These calculated values have been blurred a little, so none is exact

Within approximate HSE06, a missing antimony atom in zinc-blende GaSb (space group F-43m) (remark: v_Sb(-1) can rearrange into a lower defect; v_Sb can rearrange into a lower defect) is found to have a position of the +1/-1 level above the VBM of 0.06 eV.
The O vacancy and a single F atom replacing O side by side in polar orthorhombic HfO2 was studied in approximate HSE06, where its E(+3/+2) − E_VBM equals 3.41 eV.
La on Hf's site in HfZrO4 (space group Pc) (an ordered alloy) was studied in approximate HSE06 (remark: the host may rearrange around La_Hf(+1); the host may rearrange around La_Hf(+2)), where its position of the +2/+1 level above the VBM equals 0.52 eV.
Within approximate HSE06, a Te atom occupying a Si site next to a vacant Si site in diamond cubic Si (remark: at or just beyond a band edge in HSE06) is found to have a ε(+2/+1) − E_V of 0.12 eV.
Within approximate HSE06, interstitial H beside N substituting for O in wurtzite ZnO (remark: N_O–H_i(+4) may not be converged) is found to have a location of ε(+4/+1) above the valence band edge of -0.05 eV.
Within approximate HSE06, substitutional C on the Si site and Al occupying one Si site side by side in 3C-SiC is found to have a ε(+1/0) − E_V of -0.64 eV.
Within approximate HSE06, a complex of silicon replacing a gallium atom and the oxygen vacancy in β-Ga2O3 (remark: Si_Ga–v_O(+3) has rearranged away from the named sites) is found to have a ε(+3/+1) referenced to the valence band edge of 2.4 eV.
A complex of an aluminum atom occupying a carbon site and a V_C vacancy in C (space group Fd-3m) was studied in approximate HSE06 (remark: Al_C–v_C(-3) may not be converged), where its -2/-3 charge-state transition energy above the VBM equals 3.86 eV.
Within approximate HSE06, the Ti_Hf-V_O pair in hafnon (HfSiO4) is found to have an energy of the 0/-1 transition above the valence band top of 3.8 eV.
Within approximate HSE06, the O_S-V_W pair in bulk 2H-WS2 is found to have a -1/-2 charge-state transition energy above the VBM of 0.49 eV.
Zr on Si's site next to a vacancy of O in α-quartz SiO2 was studied in approximate HSE06 (remark: Zr_Si–v_O(+2) may not be converged), where its +2/0 level relative to the VBM equals 3.5 eV.
In on Sn's site in rutile SnO2 was studied in approximate HSE06, where its transition level above valence band (0/-1) equals 0.44 eV.
Within approximate HSE06, a Ge_Al substitution next to a nitrogen interstitial in wurtzite AlN is found to have a transition level above valence band (+1/0) of 1.83 eV.
The N_O substitutional defect in the first coordination shell of Hf on the Y sublattice in bixbyite Y2O3 was studied in approximate HSE06, where its +1/0 level relative to the VBM equals 2.11 eV.
Within approximate HSE06, B on Be's site next to F on O's site in wurtzite BeO (space group P63mc) (remark: B_Be–F_O can rearrange into a lower defect) is found to have a E(+1/0) − E_VBM of 6.33 eV.
Within approximate HSE06, B on Ga's site next to Cd on Ga's site in wurtzite GaN (space group P63mc) is found to have a transition level for 0/-1 relative to the VBM of -0.01 eV.
Within approximate HSE06, the nearest-neighbour pair of one Nb atom in place of a host Zr atom and substitutional N on the O site in monoclinic ZrO2 (space group P21/c) (remark: N_O–Nb_Zr(+6) may not be converged; N_O–Nb_Zr(+5) may not be converged) is found to have a ε(+6/+5) above the valence band maximum of 0.42 eV.
Zn on Ga's site next to Zn on Ga's site in zinc-blende GaAs was studied in approximate HSE06, where its location of ε(-1/-2) above the valence band edge equals 0.59 eV.
A nearest-neighbor pair of Y substituting for Ti and substitutional Nb on the Ti sublattice in anatase TiO2 was studied in approximate HSE06, where its E(+1/0) − E_VBM equals 0.7 eV.
Ti replacing a Si atom next to the Si vacancy in β-Si3N4 was studied in approximate HSE06 (remark: the host may rearrange around Ti_Si–v_Si(-1); the host may rearrange around Ti_Si–v_Si(-2); Ti_Si–v_Si can rearrange into a lower defect), where its -1/-2 level, VBM-referenced equals 1.45 eV.
Within approximate HSE06, a tin atom occupying a germanium site next to an extra, interstitial fluorine atom in diamond-cubic Ge (space group Fd-3m) is found to have a location of ε(+1/-1) above the valence band edge of 0.1 eV.
Within approximate HSE06, the O vacancy paired with interstitial H in theta-Al2O3 (remark: the atom fills the vacancy) is found to have a ε(+1/-1) above the valence band maximum of 5.2 eV.
Be on B's site next to Mg on B's site in cubic BN was studied in approximate HSE06, where its ε(0/-1) above the valence band maximum equals 0.27 eV.
Within approximate HSE06, the Si_La-H_i pair in hexagonal La2O3 (space group P-3m1) is found to have a transition level for +2/0 relative to the VBM of 3.81 eV.